Rough figures, taken from calculations and perturbed at random.

For reference, the approximate r2SCAN lowest energy found relative to the nearest pair (charge -1, 4.27 Å apart) for a complex of a substitutional C impurity at the O site and a substitutional Ta impurity at the Zr site (C_O–Ta_Zr) in monoclinic ZrO₂ is 0.8 eV.
For a system consisting of Cl on C's site next to P on Si's site in 4H-SiC (P63mc), the approximate r2SCAN transition level above valence band (+3/+2) is 0.31 eV.
Q: What is the approximate r²SCAN+rVV10 with HSE06 band edges valence offset (film less substrate) for Fm-3m CaF2(111) on Cmcm InVO4(010)? A: -0.8 eV.
Estimated lowest energy found relative to the nearest pair (charge +1, 4.54 Å apart) for a complex of a substitutional Sc impurity at the Hf site and a substitutional W impurity at the Hf site (Sc_Hf–W_Hf) in baddeleyite-type HfO₂ (approximate r2SCAN): 0.3 eV.
The approximate r²SCAN with HSE06 band edges prediction for the hole barrier of trichromium silicide in contact with silicon(001), with segregated La (remark: this method failed its lab check) is about 0.55 eV.
The value we adopt for the approximate HSE06 shift of the band offsets (GaAs less Ge) of C_Ge at the GaAs/Ge(001) heterointerface (areal density 1.55 × 10¹⁴ cm⁻²) is 0.08 eV.
Q: What is the approximate r2SCAN upper bound on the migration barrier (in all three dimensions) for diffusion of interstitial Ni in polar orthorhombic HfO₂ (q=0)? A: 1.86 eV.
Applied to the Si/Si₀.₇₅Ge₀.₂₅(001) heterostructure with Te replacing an interfacial Ge or Si atom (areal density 1.66 × 10¹⁴ cm⁻²) (remark: the alloy is an ordered stand-in), approximate r2SCAN gives the segregation energy (from the interior of Si0.75Ge0.25) as -0.04 eV.
If approximate HSE06 is used for a complex of a substitutional F impurity at the O site and a substitutional N impurity at the O site (F_O–N_O) in rhombohedral LaAlO₃ (R-3c) (remark: the host may rearrange around F_O–N_O(+2)), the resulting binding energy (positive if they attract) (F_O(+1) + N_O(+1) → F_O–N_O(+2)) is about -0.2 eV.
Property: hole barrier from the lower sheet into the upper; system: a W₀.₇₅Mo₀.₂₅Se₂/MoSeTe van der Waals heterostructure (remark: this method failed a lab check: barrier for holes); approximate r²SCAN+rVV10 with HSE06 band edges value: about 0.13 eV.
In the case of a platinum dioxide/In2Se3-tet van der Waals heterostructure, the electron barrier from the lower sheet into the upper from approximate r²SCAN+rVV10 with HSE06 band edges is about -0.38 eV.
Going by approximate HSE06, the binding energy (positive if they attract) (between neutral defects) for a complex of a substitutional C impurity at the O site and a substitutional Mg impurity at the Ga site (C_O–Mg_Ga) in β-Ga₂O₃ (C2/m) should be about 1.71 eV.
Entry for a complex of a substitutional F impurity at the O site and a substitutional Hf impurity at the Al site (F_O–Hf_Al) in rhombohedral perovskite LaAlO₃: approximate r2SCAN binding energy (positive if they attract) (F_O(+1) + Hf_Al(+1) → F_O–Hf_Al(+2)) = about -0.7 eV.
For the Ni–vacancy pair moving on the Ru sublattice in hcp Ru, the approximate r2SCAN top of the highest hop in which the guest moves is about 1.68 eV.
